# Surrogate-model predictions (not first-principles results)

Hf9Ge2B2 (#146), (11-23) surface plane | ML-DFT-LDA | work function φ: 4.00 eV
La2Ir (#227), (100) surface plane | ML-r2SCAN meta-GGA | surface energy γ: 0.73 J/m2
C4H14F2N2O10P2La2 (#2), (100) surface plane, from the bulk band edges | ML-HSE06 hybrid DFT | ionisation energy: 7.85 eV
Pm-3m VIr3(110)/P4_2/mnm tin dioxide (100) Schottky contact | ML-r2SCAN+rVV10 with HSE06 band edges (remark: this method failed a lab check) | electron barrier height: -0.05 eV
Sc2RuFe3 (R-3m), (0001) surface | ML-r2SCAN meta-GGA | surface energy γ: 2.23 J/m2
YCu2ScO2Se2 (#99) | ML-r2SCAN meta-GGA | total (electronic + ionic) dielectric constant: 27.9
Y6B2AsSe11 (#1) | ML-r2SCAN+rVV10 | ΔH_f: -1.61 eV atom⁻¹
crystalline Mo3TaC4 on amorphous HfO2 with 7 O/nm² between them | ML-r2SCAN meta-GGA (remark: a learned potential made the glass) | rigid work of separation: 2.65 J/m2
P2_1/m hafnium triselenide (001) deposited on I4/mmm barium peroxide (001), fit 2 | ML-r2SCAN+rVV10 (remark: this method failed a lab check) | work of separation: 0.33 J/m2
RbY9Sb3Te8 (P6322), (0001) surface | ML-r2SCAN+rVV10 | work function φ: 1.37 eV
Rb3Zn2F7 (I4/mmm) | ML-r2SCAN meta-GGA | total (electronic + ionic) dielectric constant: 7.2
YAsSe3 (P21/m), interstitial Se, in the growth that favours it most | ML-r2SCAN+rVV10 with HSE06 band edges (remark: further charges may be stable) | energy of defect formation with the Fermi level at the gap centre: 1.02 eV